Learned estimates of DFT results (not simulated directly)

ML-HSE06 + spin-orbit coupling run on InAsSb (50% Sb)–In0.1875Al0.8125As0.125Sb0.875 heterointerface (substrate: GaSb(110)) (remark: this method failed a lab check) finished: hole barrier from the first layer into the second = 0.25 eV